Estimated by a model fitted to DFT

| Crystal | Symmetry | System | Functional | Result |
|---|---|---|---|---|
| litharge-type SnO | - | In_Sn-S_O complex | ML-estimated HSE06 | charge-conserving binding energy for In_Sn(-1) + S_O(0) + h⁺ → In_Sn–S_O(0) 0.25 eV |
| cubic In2O3 | - | nearest-neighbour pair of substitutional S on the O site and Fe at an interstitial site | ML-HSE06 | binding energy (positive if they attract) (between neutral defects) 0.12 eV |
| cubic BN | - | empty N lattice site and the Mn_B substitutional defect side by side | ML-estimated HSE06 | binding energy (positive if they attract) (between neutral defects) 5.17 eV |
| HfO2 | Pca21 | first-neighbour pair formed by a single I atom replacing O and one La atom in place of a host Hf atom | ML-predicted HSE06 | binding energy (positive if they attract) (Fermi level at mid-gap) 0.6 eV |
| alpha-Al2O3 | R-3c | Si_Al substitution beside phosphorus at an aluminum site | ML-predicted HSE06 | binding energy (positive if they attract) (between neutral defects) 2.24 eV |
| monoclinic ZrO2 | - | Ga_Zr-C_i pair | ML-predicted HSE06 | reaction energy gain for Ga_Zr(-1) + C_i(+4) → Ga_Zr–C_i(+3) 2.11 eV |
| germanium | - | 1NN complex of one F atom in an interstitial position with N on the Ge sublattice | ML-predicted HSE06 | energy gain upon N_Ge(-1) + F_i(-1) → N_Ge–F_i(-2) 0.31 eV |
| α-quartz SiO2 | - | C in place of one O atom next to a Si vacancy | estimated HSE06 | fixed-charge binding energy for C_O(0) + v_Si(-1) → C_O–v_Si(-1) 6.52 eV |
| wurtzite AlN | P63mc | Ca on the Al sublattice and As substituting for N side by side | estimated HSE06 | binding energy of the pair in charge state +2 1.99 eV |
| rhombohedral LaAlO3 | - | Cu-on-Al substitution and Ag at a site normally held by Al on neighbouring sites | ML-predicted HSE06 | complex binding energy, Ag_Al(-1) + Cu_Al(0) → Ag_Al–Cu_Al(-1) 0.49 eV |
| wurtzite BeO | - | single Cl interstitial paired with Cu on the Be sublattice at nearest-neighbour distance | ML-estimated HSE06 | binding energy of the complex formed via Cu_Be(0) + Cl_i(+1) → Cu_Be–Cl_i(+1) 0.67 eV |
| bulk 2H-WSe2 | - | complex of N in place of one Se atom and a Cr atom at an interstitial site | estimated HSE06 | neutral-state association energy 1.85 eV |
| wurtzite ZnO | - | Na_Zn-Cr_i pair | ML-HSE06 | E_B (neutral) 3.23 eV |
| zinc-blende SiC | - | first-neighbour pair formed by Hf substituting for Si and the Sb-on-C substitution | ML-predicted HSE06 | binding energy of the complex formed via Hf_Si(0) + Sb_C(+1) → Hf_Si–Sb_C(+1) 0.03 eV |
| wurtzite GaN | - | C_Ga-Hf_Ga complex | ML-predicted HSE06 | binding energy (positive if they attract) (between neutral defects) 0.73 eV |
| monoclinic Ga2O3 | - | complex of a Sr_Ga substitution and a beryllium interstitial | ML-predicted HSE06 | binding energy of the +2 complex 0.5 eV |
| rutile GeO2 | - | In replacing a Ge atom next to a Cu interstitial | ML-HSE06 | neutral binding energy 4 eV |
| zinc-blende GaAs | F-43m | nearest-neighbour pair of Cl on the As sublattice and Ca occupying one Ga site | ML-HSE06 | binding energy of the neutral pair 2.01 eV |
| tetragonal rutile SnO2 | - | nearest-neighbor pair of interstitial iron and boron replacing a tin atom | ML-estimated HSE06 | energy released by the reaction B_Sn(0) + Fe_i(+2) → B_Sn–Fe_i(+2) 2.55 eV |
| bulk 2H-MoS2 | - | F_S substitution paired with a Fe_Mo substitution | estimated HSE06 | binding energy (positive if they attract) (Fermi level at mid-gap) 0.07 eV |
| diamond cubic Si | Fd-3m | complex of an O atom occupying a Si site and a Cl interstitial | ML-estimated HSE06 | energy lowering upon pairing, O_Si(0) + Cl_i(+1) → O_Si–Cl_i(+1) 2.08 eV |
| beta-Si3N4 | - | V_N vacancy beside lutetium on the silicon site | surrogate HSE06 | energy released by the reaction Lu_Si(-1) + v_N(+1) → Lu_Si–v_N(0) 2.61 eV |
| 2H-WS2 | P63/mmc | complex of carbon substituting for sulfur and a Mo_W substitution | surrogate HSE06 | Fermi-level-dependent binding energy at mid-gap -0.07 eV |
| Cu2O | Pn-3m | one W atom in place of a host Cu atom as a nearest neighbour of Li at a site normally held by Cu | estimated HSE06 | neutral binding energy 0.08 eV |